Estimates for ideal, clean interfaces

- interface between La(111) and HfO2(100) (polar orthorhombic hafnia structure): surrogate r2SCAN+rVV10 (remark: this method failed a lab check: a work of adhesion's change between two substrates) work of interfacial separation per unit area 1.8 J/m2
- Fd-3m LiGa(100) grown on Pnnm PtGe2(010): surrogate r2SCAN+rVV10 interface separation energy 1.8 J/m2
- Pmn2_1 Cu2CdSiS4(010) grown on Pmn2_1 Cu2MgSiS4(010): surrogate r2SCAN+rVV10 interface separation energy 0.7 J/m2
- Fm-3m Pt(110) on I4/mmm Pt2Si(112): surrogate r2SCAN+rVV10 interface separation energy 4.2 J/m2
- P-3m1 Ta2C(10-10) grown on P6_3/mmc V2GaC(0001): surrogate r2SCAN+rVV10 interface separation energy 6.1 J/m2
- interface between TiAl(101) and IrO2(110) (rutile structure): surrogate r2SCAN+rVV10 (remark: this method has passed no lab check, and failed one on pairs that react) work of interfacial separation per unit area 4.6 J/m2